Surrogate-model predictions for materials that may not exist (not simulated directly).

With ML-r2SCAN+rVV10, we obtain for the (301) surface of Bi4TeSe5 [P21/m] a surface energy per unit area of 0.3 J/m2.